# A fitted model's guesses for known or invented materials

6H-SiC(000-1) with a Zr2Si overlayer by ML-r2SCAN with HSE06 band edges (remark: this method failed a lab check) -> Schottky barrier height for electrons 1.14 eV
GaSb(001) with a Ti3Cu4 overlayer by ML-r2SCAN with HSE06 band edges (remark: this method failed a lab check) -> Schottky barrier height for electrons 0.32 eV